Estimates, from a fitted model

# ML-estimated elastic constant C11 [GPa]; ML-estimated highest phonon frequency [cm⁻¹]
WYCl9 | 19.7 450
F | 6.3 1100
Ag0.9Au0.1 [P6_3/mmc, No. 194] | 145 170
Al3Sr | 86 340
Al2Ru2Hf | 261 420
Zr0.85N0.15 | 193 510
PdK2Br6 | 22.2 260
Ho0.25Ti0.75B1.97 | 583 870